Neural-network predictions for real and hypothetical materials (not calculations).

At the ML-r²SCAN level, a pair of As_Ge and Ge_As antisite defects in Ge₂BAs in I4̄2d (charge: 0) shows a swap energy ΔE_swap for two nearby atoms of 0.8 eV.

At the ML-r²SCAN+rVV10 level, Ruddlesden–Popper Cs₃Cd₂Cl₇ (remark: without LO-TO splitting) shows a highest Γ-point phonon frequency of 257 cm⁻¹.

According to ML-r²SCAN, an amorphous SiO₂/HfO₂ stack with an oxide layer whose cations are 75% beryllium and 25% lithium (remark: a learned potential made the glass; this method failed a lab check; the HfO2 is largely crystalline) has a threshold voltage shift of -0.23 V.

At the ML-r²SCAN level, YPt₂CdBi₂ in I4̄2d shows a predicted band gap of 0.0 eV.

At the ML-r²SCAN level, K₂Li₂HfThCd₂F₁₆ in P1̄ shows a m_e* of 0.8 m₀.

At the ML-r²SCAN+rVV10 level, an Ag₂MgSnSe₄(102) slab in I4̄ shows a surface formation energy of 0.5 J/m2.

According to ML-r²SCAN, ScAlTiO₅ in Pnma has an ε_∞ of 4.1.

According to ML-r²SCAN, a Ti₂₀Re₉Ni₅W₆(111) slab in Pm has a vacuum work function of 4.0 eV.

At the ML model of a dielectric-dependent hybrid with spin–orbit coupling level, the SrSnO₃–LaScO₃ heterointerface on PrScO₃(001) (remark: this method failed a lab check) shows a conduction band step from SrSnO₃ to LaScO₃ of 2.5 eV.

At the ML-r²SCAN with HSE06's shift level, amorphous Hf68Pb32 oxide (remark: a learned potential made the glass; this method failed a lab check) shows a predicted Tauc gap energy E_T of 3.6 eV.

According to ML-r²SCAN, a crystalline IrY gate electrode on amorphous HfO₂, with 7 O/nm² at the interface (remark: a learned potential made the glass) has an ideal work of separation with unrelaxed surfaces of 3.7 J/m2.

According to ML-r²SCAN, a Rb₂LiInCl₆(111) slab in Fm3̄m has a surface formation energy of 0.2 J/m2.